Surrogate-model predictions

The nearest-neighbour pair of Li occupying one Mo site and N at a site normally held by S in bulk 2H-MoS2 was studied in ML-estimated HSE06 (remark: shallow levels aren't counted), where its ε(0/-1) measured down from the conduction band edge equals 1.07 eV.
Within ML-HSE06, Ga in place of one B atom paired with an O_N substitution in BN [F-43m] (remark: shallow levels aren't counted) is found to have a transition level above valence band (0/-1) of 4.93 eV.
Within estimated HSE06, the Sc_Ga-N_i pair in wurtzite GaN (remark: shallow levels aren't counted) is found to have a +2/+1 charge-state transition energy above the VBM of 0.4 eV.
Within ML-predicted HSE06, S at an O site beside Ge replacing an In atom in bixbyite In2O3 [Ia-3] (remark: shallow levels aren't counted) is found to have a +7/+5 level relative to the VBM of 0.41 eV.
Within ML-HSE06, a vacancy on the Al sublattice next to Fe substituting for Al in rhombohedral LaAlO3 (remark: shallow levels aren't counted) is found to have a depth of the +3/+2 level below the CBM of 5.06 eV.
The S interstitial in the -2 charge state in bixbyite Y2O3 was studied in ML-predicted r2SCAN, where its migration energy equals 1.73 eV.
Within estimated HSE06, yttrium on the silicon site beside selenium substituting for nitrogen in β-Si3N4 (remark: shallow levels aren't counted) is found to have a transition level above valence band (0/-2) of 5.12 eV.
Within ML-HSE06, a complex of S substituting for O and a F_i interstitial in polar orthorhombic HfO2 is found to have a complex binding energy for total charge +3 of 2.02 eV.
Within surrogate HSE06, Fe on interstitial sites, q = +1 in InGaZnO4 [P2/m] (ordered crystalline) is found to have a long-range migration barrier of 0.43 eV.
A nearest-neighbor pair of interstitial N and substitutional C on the La sublattice in hexagonal La2O3 [P-3m1] was studied in ML-predicted HSE06, where its fixed-charge binding energy for C_La(+1) + N_i(+3) → C_La–N_i(+4) equals 1.97 eV.
Within estimated HSE06, the P-on-S substitution immediately neighbouring the C-on-W substitution in tungstenite (WS2) [P63/mmc] is found to have a binding energy (Fermi level at mid-gap) of 0.37 eV.
Interstitial Ti, q = 0 in ZnS [F-43m] (zinc-blende) was studied in estimated HSE06, where its migration energy equals 1.21 eV.
Within estimated HSE06, an extra, interstitial chromium atom paired with an extra, interstitial sodium atom in C [Fd-3m] (remark: shallow levels aren't counted) is found to have a +3/+2 thermodynamic level below the CBM of 4.62 eV.
F_i [+1] in WSe2 (bulk 2H) was studied in estimated r2SCAN, where its kinetic barrier to long-range diffusion equals 1.31 eV.
Within estimated r2SCAN, diffusing P interstitials, q = +5 in SiC [F-43m] (3C) is found to have a migration energy of 3.57 eV.
Nb_Au–V_Au pair in Au [Fm-3m] (fcc) was studied in ML-predicted r2SCAN, where its diffusion barrier equals 0.88 eV.
Within ML-HSE06 hybrid DFT, a complex of an interstitial vanadium atom and beryllium-site cadmium in wurtzite beryllia [P6<sub>3</sub>mc, #186] is found to have an E<sub>bind</sub> (Fermi energy at the valence band edge, positive if bound) of -1.09 eV.
A Sr atom occupying a Sc site paired with the O vacancy in C-type Sc2O3 was studied in surrogate HSE06, where its binding energy (positive if they attract) (Sr_Sc(-1) + v_O(+1) → Sr_Sc–v_O(0)) equals 0.64 eV.
A nearest-neighbor pair of a N_i interstitial and Hf replacing a Si atom in alpha-quartz SiO2 was studied in ML-HSE06, where its energy gain upon Hf_Si(0) + N_i(0) → Hf_Si–N_i(0) equals 0.42 eV.
Within surrogate HSE06, a vacant Ge site next to a C_i interstitial in diamond-cubic Ge is found to have a binding energy with pair and constituents neutral of 2.72 eV.
A complex of the Zn_Al substitutional defect and the Y_Al substitutional defect at nearest-neighbour separation in wurtzite AlN [P63mc] was studied in ML-HSE06, where its binding energy (positive if they attract) (Y_Al(0) + Zn_Al(-1) → Y_Al–Zn_Al(-1)) equals 0.05 eV.
A W atom occupying a Zn site beside a Ca atom occupying a Zn site in zinc-blende ZnTe was studied in ML-predicted HSE06 (remark: shallow levels aren't counted), where its transition level above valence band (+2/+1) equals 0.54 eV.
Within estimated HSE06, interstitial vanadium diffusion in rutile titania (charge state +3) is found to have a migration barrier of 1.13 eV.
Within ML-predicted HSE06, the K interstitial adjacent to the P monovacancy in zinc-blende GaP [F-43m] is found to have a reaction energy gain for v_P(-1) + K_i(+1) → v_P–K_i(0) of 1.01 eV.